Machine-learning estimates, not calculations

Crystal	Space group	Case	Theory	Result
4H-silicon carbide	-	S(Si)-S(Si) pair	surrogate HSE06	binding energy (positive if they attract) (S_Si(0) + S_Si(0) → S_Si–S_Si(0)) 0.99 eV
monoclinic hafnium oxide	P21/c	La(Hf)-N(i) pair	ML-predicted HSE06	binding energy (positive if they attract) (Fermi level at the host's own trapped hole's level) 0.45 eV